Formula  Space group  System  Functional  Remark  Result
β-AlGaO3/β-Al0.5In0.25Ga1.25O3 heterojunction, coherently strained to (010)-oriented β-Al1.25Ga0.75O3  -  -  an ML model of a dielectric-dependent hybrid + SOC  this method failed a lab check  conduction band offset Ec(β-Al0.5In0.25Ga1.25O3) − Ec(β-AlGaO3) -0.99 eV
BaS2  C2/c, #15  F(S)  ML-r2SCAN+rVV10 with HSE06 band edges  further charges may be stable  (+/0) CTL above the VBM 0.91 eV
NaSn2Sb2  R3m  -  ML-r2SCAN+rVV10  -  predicted band gap Eg 0.00 eV
Ca4Pb2Bi  I-42d  -  ML-r2SCAN  -  predicted band gap Eg 0.00 eV